hexagonal CdS(11$\bar{2}$0)/monoclinic ZrS$_3$(001) junction by ML-r2SCAN+rVV10 with HSE06 band edges => valence band step from ZrS$_3$ to CdS 0.3 eV
Fm-3m BaO(100) on P213 FeSi(100), fit 3 by ML-r2SCAN+rVV10 with HSE06 band edges => valence band step from FeSi to BaO -1.7 eV
P4/nmm LaCuOSe(102) on I4/mmm Sr3Ti2O7(001) by ML-r2SCAN+rVV10 with HSE06 band edges => valence band step from Sr$_3$Ti$_2$O$_7$ to LaCuOSe 2.1 eV
P-4m2 AlGaAs2(001) [zincblende (100)] on I-42d CuGaSe2(101) by ML-r2SCAN+rVV10 with HSE06 band edges => valence band step from CuGaSe$_2$ to AlGaAs$_2$ 0.3 eV
Pbcn MgNb2O6(100) on F-43m GaN(111)A by ML-r2SCAN+rVV10 with HSE06 band edges => valence band step from GaN to MgNb$_2$O$_6$ -2.5 eV
monoclinic Ga$_2$O$_3$(100)/cubic ThO$_2$(111) junction by ML-r2SCAN+rVV10 with HSE06 band edges => valence band step from ThO$_2$ to Ga$_2$O$_3$ -0.4 eV
cubic CaF$_2$(111)/tetragonal CuInSe$_2$(101) junction by ML-r2SCAN+rVV10 with HSE06 band edges => valence band step from CuInSe$_2$ to CaF$_2$ -4.8 eV
Cmce P(010) on I4/mmm Ca4As2O(001) by ML-r2SCAN+rVV10 with HSE06 band edges => valence band step from Ca$_4$As$_2$O to P 0.2 eV